Machine-learning estimates, not calculations

Formula, Space group, System, Method, Result
HfO2, Pca21, Zr occupying one Hf site immediately neighbouring Cu at an interstitial site, ML-HSE06, binding energy (positive if they attract) (Zr_Hf(0) + Cu_i(+1) → Zr_Hf–Cu_i(+1)) 0.05 eV
3C-SiC, F-43m, C on Si's site next to interstitial Mn, estimated HSE06, "energy lowering upon pairing, C_Si(0) + Mn_i(+1) → C_Si–Mn_i(+1) 1.9 eV"
hexagonal GaN, -, Cu_Ga-Ge_Ga pair, ML-estimated HSE06, defect-pair binding energy for Cu_Ga(-2) + Ge_Ga(+1) → Cu_Ga–Ge_Ga(-1) 0.95 eV
diamond-cubic Ge, -, nearest-neighbor pair of Be replacing a Ge atom and a B_Ge substitution, ML-predicted HSE06, binding energy for B_Ge(-1) + Be_Ge(-2) → B_Ge–Be_Ge(-3) -0.87 eV
wurtzite AlN, P63mc, Ca on the Al sublattice and a single As atom replacing N on neighbouring sites, ML-HSE06, binding energy of the +5 complex 2.59 eV
HfZrO4, Pc, "interstitial Cr next to interstitial N, an ordered alloy", surrogate HSE06, pair binding energy (Cr_i(+1) + N_i(-1) → Cr_i–N_i(0)) 0.88 eV
2H-WSe2, P63/mmc, one Cr atom in an interstitial position adjacent to the Ta_W substitutional defect, ML-predicted HSE06, binding energy with the Fermi level at the conduction band's bottom 0.39 eV
rhombohedral perovskite LaAlO3, -, Li at an interstitial site and C at a site normally held by O on neighbouring sites, ML-estimated HSE06, binding energy for C_O(+2) + Li_i(+1) → C_O–Li_i(+3) 0.05 eV
zinc-blende AlAs, -, single Al atom replacing As adjacent to Sc at a site normally held by Al, ML-predicted HSE06, defect-pair binding energy for Al_As(+1) + Sc_Al(0) → Al_As–Sc_Al(+1) 0.46 eV
monoclinic ZrO2, P21/c, "nearest-neighbor pair of an extra, interstitial Ni atom and substitutional Ta on the Zr sublattice", ML-predicted HSE06, binding energy of the +1 complex 0.22 eV
BN, F-43m, Cu_i interstitial beside Sc in place of one B atom, surrogate HSE06, "complex binding energy, Sc_B(0) + Cu_i(+2) → Sc_B–Cu_i(+2) 0.58 eV"
cubic Y2O3, -, Cl on O's site next to W on Y's site, ML-HSE06, association energy for Cl_O(+1) + W_Y(0) → Cl_O–W_Y(+1) 0.83 eV